Ca2MnIr4Ga3 in P-4m2 | ML-r²SCAN | C11 172 GPa
BrC$_4$N$_3$ in Cmm2, orthorhombic | ML-r²SCAN+rVV10 shifted to the HSE06 gap | ideal solar cell efficiency η (thickness L = 0.5 μm, direct absorption) 0.0 %